Formula; Method; Remark; Unrelaxed work of separation [J/m²]
AuSc/a-SiO2; ML-r2SCAN; a learned potential made the glass; 2.10